Estimates, from a fitted model

# ML-estimated direct gap [electron volts]; ML-estimated characteristic Debye temperature [K]; ML-estimated band gap [eV]; ML-estimated bulk modulus [GPa]; ML-estimated static permittivity
Cs1 Tb1 Te2: 2.47 164 2.26 28.9 11.2
Fe0.71V1.29O3: 1.36 481 0.97 154 18.1
Br2 O1 Os1 (Immm): 0.88 179 1.01 37.9 17.6
Pd0.05Pt0.95S2: 1.30 247 0.84 49.5 17.1
As2 O13 Pd2 Ru3: 1.45 347 1.42 77 8.8
Cl4 Cs19 H19 Hg7 N4 S19: 3.15 135 2.58 17.6 9.2
BaO3: 4.30 291 3.66 60 10.8
C2 Ni1 Rb2 (P-3m1): 2.15 209 2.11 30.5 10.1
Nb0.52Hf0.5N0.48O1.5: 2.76 480 2.36 228 24.8
In0.1SSn0.9: 1.29 217 1.10 33.4 42.3
CsCuAlTe3: 1.33 153 1.19 19.8 9.6
Rb2.88Cs0.12N: 0.93 106 0.89 11.5 9.5
C2 O12 Ru1: 2.77 207 2.58 10.1 4.38
Ba1 Cu1 Nd1 S3: 2.35 269 2.23 56 13.9
F3 H18 I9 N3 P2: 3.39 144 2.84 10.2 5.8
Cs3 Dy3 Rb4 S14 W2: 2.59 176 2.29 23.7 10.2
O4 Pr1 Sb1: 4.60 421 3.75 140 15.1
La0.24Nd3.76AlSbS9: 2.50 277 2.22 60 19.9
Cs1 Ho1 Se3 Sr1 (Cmcm): 3.20 192 2.96 33.0 10.8
Mg1 Sb2 Sn1: 1.07 218 0.69 43.9 14.0
Ba3 Si2 Te7: 1.48 148 1.58 23.4 11.9
InSeBr7: 2.63 123 2.50 10.7 7.4
O4 Y2 Zn1: 4.98 463 4.73 136 12.1